Estimated by a model fitted to DFT

When ErMg(100) grown on Ge2ON2(110) is calculated with ML-estimated r2SCAN+rVV10 (remark: this method failed a lab check: work of separation), the work of separation (WoS) is 3.84 J m⁻².

We ran ML-estimated r2SCAN+rVV10 on Ta2Ni(211) grown on Pd3S(001) and found that its work of separation (WoS) is 4.28 J m⁻².

We ran ML-estimated r2SCAN+rVV10 on P6322 Ni3N(0001) on Fd-3m Ge(110) (remark: this method failed a lab check: work of separation) and found that its work of separation (WoS) is 3.3 J m⁻².

We ran ML-estimated r2SCAN+rVV10 on VRh3(100) grown on SrNb4O6(001) and found that its work of separation (WoS) is 2.01 J m⁻².

When NbTe4(110) grown on Na4OI2(001) is calculated with ML-estimated r2SCAN+rVV10 (remark: this method failed a lab check: work of separation), the work of separation (WoS) is 0.17 J m⁻².

We ran ML-estimated r2SCAN+rVV10 on MgSc2S4(110) grown on cubic SrZrO3(110) and found that its work of separation (WoS) is 1.33 J m⁻².

When Nb5N6(0001) grown on Mg4Nb2O9(0001) is calculated with ML-estimated r2SCAN+rVV10 (remark: this method failed a lab check: work of separation), the work of separation (WoS) is 3.7 J m⁻².

When Nb(110)/rutile-type OsO2(101) is calculated with ML-estimated r2SCAN+rVV10 (remark: this method has passed no lab check, and failed one on pairs that react), the interfacial cleavage energy is 4.6 J m⁻².

We ran ML-estimated r2SCAN+rVV10 on ZrW2(100) grown on cubic La(100) and found that its work of separation (WoS) is 3.29 J m⁻².

When C2/m Ni3Sn4(100) on Ibam Na3AgO2(110) is calculated with ML-estimated r2SCAN+rVV10 (remark: this method failed a lab check: work of separation), the work of separation (WoS) is 1.21 J m⁻².

We ran ML-estimated r2SCAN+rVV10 on FeNi3(100) grown on BaWO4(001) (remark: this method failed a lab check: work of separation) and found that its work of separation (WoS) is 1.11 J m⁻².

We ran ML-estimated r2SCAN+rVV10 on Pm-3n V3Ge(111) on P42/nmc Nb4O5(201) and found that its work of separation (WoS) is 3.08 J m⁻².

We ran ML-estimated r2SCAN+rVV10 on P-3m1 SiTe2(0001) on Pmn21 Ag3AsS4(010) (remark: this method failed a lab check: work of separation) and found that its work of separation (WoS) is 0.33 J m⁻².

We ran ML-estimated r2SCAN+rVV10 on SnSe(010) (Cmcm) grown on Na3As(0001) and found that its work of separation (WoS) is 0.53 J m⁻².

We ran ML-estimated r2SCAN+rVV10 on Ni(111) grown on NiAs(10-10) and found that its work of separation (WoS) is 2.84 J m⁻².

When Cu2GeTe3(121) grown on Pd2Si(11-21) is calculated with ML-estimated r2SCAN+rVV10, the work of separation (WoS) is 1.51 J m⁻².

When NaH(100) grown on SiO2(100) (I-42d) is calculated with ML-estimated r2SCAN+rVV10, the work of separation (WoS) is 1.32 J m⁻².

We ran ML-estimated r2SCAN+rVV10 on Ni5Ge3(110) grown on Cd(10-11) and found that its work of separation (WoS) is 2.22 J m⁻².

When IrSi(011) grown on TbZn(111) is calculated with ML-estimated r2SCAN+rVV10, the work of separation (WoS) is 3.38 J m⁻².

We ran ML-estimated r2SCAN+rVV10 on P4/nmm CuMnAs(001) on Fm-3m LaS(100) and found that its work of separation (WoS) is 1.67 J m⁻².

When Ce(001)/TiO2-ended cubic perovskite-type SrTiO3(001) is calculated with ML-estimated r2SCAN+rVV10 (remark: this method failed a lab check: a work of adhesion's change between two substrates), the interfacial cleavage energy is 2.46 J m⁻².

When BaPdS2(110) grown on TaBO4(100) is calculated with ML-estimated r2SCAN+rVV10, the work of separation (WoS) is 0.65 J m⁻².

When Pnma GdScO3(001) on Fd-3m Ge(100) is calculated with ML-estimated r2SCAN+rVV10, the work of separation (WoS) is 1.22 J m⁻².

We ran ML-estimated r2SCAN+rVV10 on V3Sb(110) grown on PdAs2(110) and found that its work of separation (WoS) is 4.19 J m⁻².

When Au(100) grown on Ag2SiS3(001) is calculated with ML-estimated r2SCAN+rVV10 (remark: this method failed a lab check: work of separation), the work of separation (WoS) is 1.03 J m⁻².

When YAg(100) grown on LaSb(100) is calculated with ML-estimated r2SCAN+rVV10, the work of separation (WoS) is 1.6 J m⁻².

When Pnma SnSe(100) on R3m MoS2(0001) is calculated with ML-estimated r2SCAN+rVV10, the work of separation (WoS) is 0.33 J m⁻².

We ran ML-estimated r2SCAN+rVV10 on Fm-3m Pt(111) on Pm-3m LaPd3(110) and found that its work of separation (WoS) is 3.43 J m⁻².

We ran ML-estimated r2SCAN+rVV10 on rhombohedral LaAlO3(01-12) grown on Sr2TiO4(001) and found that its work of separation (WoS) is 1.13 J m⁻².

We ran ML-estimated r2SCAN+rVV10 on Nb5N6(0001) grown on PrCd(111) and found that its work of separation (WoS) is 3.24 J m⁻².

When SnO2(110) grown on DyCl3(010) is calculated with ML-estimated r2SCAN+rVV10, the work of separation (WoS) is 0.4 J m⁻².

When BiSe2(100) grown on BeS(110) is calculated with ML-estimated r2SCAN+rVV10, the work of separation (WoS) is 0.43 J m⁻².